Surrogate-model predictions for real and hypothetical materials (not simulated directly):

crystal	symmetry	method	constringence
LuCoSeO6	P-31c	ML-r2SCAN+U shifted to the HSE06 gap	31.2
YMg10Te7H28N17	Pmm2, #25	ML-r2SCAN+rVV10 shifted to the HSE06 gap	13.9
CuGaCrO4	C222_1, #20	ML-r2SCAN+U shifted to the HSE06 gap	14.7
C5H6ClNO5	I4_1/amd, #141	ML-r2SCAN+rVV10 shifted to the HSE06 gap	30.0
SrAu2(MoO4)4	Fddd, #70	ML-r2SCAN shifted to the HSE06 gap	20.8
Yb(H2SbO2)3	C2/m	ML-r2SCAN+rVV10 shifted to the HSE06 gap	39.4
KLuMo2O8	P4mm, #99	ML-r2SCAN shifted to the HSE06 gap	29.9
Tl2CdMnF6	Fm-3m, #225	ML-r2SCAN+U shifted to the HSE06 gap	34.1